Neural-network predictions for known or invented materials (not first-principles results):

Within an ML model of a dielectric-dependent hybrid + spin-orbit coupling, Sr0.5Ca0.5SnO3/PbSn0.25Ti0.75O3 on La0.5Bi0.5Al0.5Sc0.5O3(001) (remark: this method failed a lab check) is found to have an E_v(Sr0.5Ca0.5SnO3) - E_v(PbSn0.25Ti0.75O3) of -1.84 eV. K3Sr3Bi2P (No. 14) was studied in ML-r2SCAN, where its predicted electronic band gap equals 1.07 eV.